Properties predicted by machine learning for materials that may not exist (not simulated directly).

crystal & space group & case & functional & remark & result \\
\hline
Sr$_3$Hf$_2$Zn$_4$ & C2/m & - & ML-r²SCAN & - & incompressibility 39.0 GPa \\
amorphous GaScO$_3$–GaN interface & - & - & ML-r2SCAN with hybrid band edges & a learned potential made the glass; this method failed a lab check & barrier height for electrons going from GaN to GaScO$_3$ 1.18 eV \\
Ta$_2$CrIn$_{27}$Cu$_{33}$Re & Fm$\bar{3}$m & - & ML-r²SCAN & - & formation enthalpy 0.04 eV atom⁻¹ \\
MgCaCuO$_6$(10$\bar{1}$2) surface & P$\bar{3}$1c & from the bulk band edges & ML-HSE06 & - & ionization potential 7.42 eV \\
amorphous Sr0.8B0.2O1.1 on monolayer WSe2 & - & - & ML-r2SCAN with hybrid band edges & a learned potential made the glass; this method failed a lab check & barrier height for electrons going from WSe$_2$ to Sr$_{0.8}$B$_{0.2}$O$_{1.1}$ 2.75 eV \\
LaPr$_2$Sn$_2$Os$_2$Ru$_2$ & Pc & - & ML-r²SCAN & - & intrinsic resistivity at 300 K 122 μΩ·cm \\
Re (0001)–NaTaO$_3$ (001) (orthorhombic perovskite type) interface & - & - & ML-r2SCAN+rVV10 with HSE06 band edges & - & Φ$_{Bn}$ 0.32 eV \\
CaMgIr$_2$Ga$_2$ & P$\bar{3}$m1 & - & ML-r²SCAN & - & predicted band gap 0.00 eV \\